Machine-learning estimates, not calculations

| Compound | Space group | System | Theory | Migration barrier [eV] |
|---|---|---|---|---|
| CaF2 | Fm-3m | Sb migration by the interstitial mechanism, fluorite-type, charge +3 | estimated r2SCAN meta-GGA | 1.94 |
| LaAlO3 | R-3c | As migration by the interstitial mechanism, rhombohedral, charge +1 | estimated HSE06 hybrid DFT | 1.47 |
| SiC | P63mc, no. 186 | diffusion of the S_C-V_C complex, 4H, q = -2 | ML-predicted r2SCAN meta-GGA | 4.11 |
| HfO2 | P21/c, no. 14 | diffusion of the N_O-V_O complex, monoclinic, q = -1 | estimated r2SCAN meta-GGA | 3.2 |
| Sc2O3 | Ia-3, no. 206 | diffusion of the Ca_Sc-V_Sc complex, bixbyite, q = -4 | ML-estimated r2SCAN meta-GGA | 2.61 |
| Y2O3 | Ia-3 | Pd migration by the interstitial mechanism, bixbyite, charge +4 | ML-predicted r2SCAN meta-GGA | 1.97 |
| GaSb | F-43m, no. 216 | Br_i migration, zinc-blende, q = -1 | ML-estimated r2SCAN meta-GGA | 0.97 |
| BeO | P63mc, no. 186 | Lu_i migration, wurtzite, q = +1 | ML-estimated r2SCAN meta-GGA | 1.49 |
| SrTiO3 | I4/mcm | F migration by the interstitial mechanism, tetragonal, charge -1 | ML-estimated HSE06 hybrid DFT | 0.95 |
| Y3Al5O12 | Ia-3d | B migration by the interstitial mechanism, garnet, charge +1 | ML-estimated r2SCAN meta-GGA | 1.25 |
| WSe2 | P63/mmc, no. 194 | Bi_i migration, bulk 2H, q = +3 | estimated r2SCAN meta-GGA | 1.73 |
| ZrO2 | P42/nmc, no. 137 | As_i migration, tetragonal, q = +3 | ML-estimated HSE06 hybrid DFT | 2.04 |
| Ge | Fd-3m, no. 227 | diffusion of the P_Ge-V_Ge complex, diamond-cubic, q = 0 | ML-predicted HSE06 hybrid DFT | 1.44 |
| GaP | F-43m | Pd migration by the interstitial mechanism, zinc-blende, charge +2 | ML-predicted r2SCAN meta-GGA | 0.85 |
| CoSi2 | Fm-3m, no. 225 | diffusion of the Zn_Si-V_Si complex, fluorite-type | ML-r2SCAN meta-GGA | 1.79 |
| ZnSe | F-43m | C migration by the interstitial mechanism, zinc-blende, charge +4 | estimated r2SCAN meta-GGA | 1.47 |
| GeO2 | P3121, no. 152 | Nb_i migration, α-quartz, q = 0 | ML-r2SCAN meta-GGA | 0.99 |
| Al2O3 | R-3c, no. 167 | Mo_i migration, corundum, q = +6 | surrogate r2SCAN meta-GGA | 4.76 |
| AlN | P63mc, no. 186 | Hf_i migration, wurtzite, q = +2 | ML-predicted r2SCAN meta-GGA | 1.97 |
| AlAs | F-43m, no. 216 | Au_i migration, zinc-blende, q = -1 | ML-estimated HSE06 hybrid DFT | 0.91 |
| Si | Fd-3m, no. 227 | diffusion of the Mn_Si-V_Si complex, diamond-cubic, q = -2 | ML-r2SCAN meta-GGA | 1.54 |
| Pt | Fm-3m | Co migration by the vacancy mechanism, fcc, on Pt's site, paired with a vacancy of Pt | ML-estimated r2SCAN meta-GGA | 1.24 |
| GaN | P63mc, no. 186 | Mn_i migration, wurtzite, q = 0 | estimated r2SCAN meta-GGA | 0.9 |
| ordered Hf0.5Zr0.5O2 | Pc, no. 7 | N_i migration, ordered ferroelectric, q = -1 | estimated HSE06 hybrid DFT | 1.04 |
| TiC | Fm-3m, no. 225 | F_i migration, rock-salt | ML-estimated r2SCAN meta-GGA | 2.23 |
| HfSiO4 | I41/amd | Br migration by the vacancy mechanism, zircon-type, on O's site, paired with a vacancy of O, charge +3 | ML-predicted HSE06 hybrid DFT | 3.21 |
| Cu2O | Pn-3m | S migration by the interstitial mechanism, cuprite, charge -2 | ML-estimated r2SCAN meta-GGA | 0.38 |
| BN | F-43m, no. 216 | Nb_i migration, zinc-blende, q = 0 | estimated r2SCAN meta-GGA | 1.94 |
| ZrN | Fm-3m | Mg migration by the vacancy mechanism, rock-salt, on Zr's site, paired with a vacancy of Zr | estimated r2SCAN meta-GGA | 3.59 |
| CdTe | F-43m, no. 216 | He_i migration, zinc-blende, q = 0 | ML-estimated r2SCAN meta-GGA | 0.55 |
| C | Fd-3m, no. 227 | Ba_i migration, diamond-cubic, q = +2 | surrogate r2SCAN meta-GGA | 2.87 |
| TaN | P-6m2 | Ag migration by the vacancy mechanism, WC-type, on N's site, paired with a vacancy of N | ML-estimated r2SCAN meta-GGA | 4.99 |